Estimates for ideal, clean interfaces

Pd(111)/B-terminated YB<sub>2</sub>(0001) interface by ML-predicted r2SCAN+rVV10 (remark: this method has passed no lab check, and failed one on pairs that react) => reversible work per unit area to separate the interface into two free surfaces 4.94 J/m2
HfSi(001)/YbSi<sub>2</sub>(10-11) stack by ML-predicted r2SCAN+rVV10 => work per unit area to separate the interface into two free surfaces 1.86 J/m2
V(110) on VB(111) (CrB structure) by ML-predicted r2SCAN+rVV10 (remark: this method has passed no lab check, and failed one on pairs that react) => reversible work per unit area to separate the interface into two free surfaces 5.4 J/m2
Pnma BaBr2(100) on P42/mnm SnO2(100) by ML-predicted r2SCAN+rVV10 => work per unit area to separate the interface into two free surfaces 0.74 J/m2